Neural-network predictions for real and hypothetical materials

With ML-r2SCAN with HSE06's shift, we obtain for amorphous Al0.75B0.18Ti0.07O1.535 (remark: a learned potential made the glass; this method failed a lab check) a predicted optical band gap Eg from the Tauc plot of 4.3 eV.